LiMgCdGaO4 in P2/m, (010) surface, from the bulk band edges / ML-HSE06 / E_vac − E_VBM 6.36 eV
NiTi(PO4)2(010) in P21/m, No. 11, from the bulk band edges / ML-HSE06 / E_vac − E_VBM 9.23 eV